ML-DFT-HSE06 predicts that C24H32N8O6S2 (P-1) has an electronic permittivity of 2.84.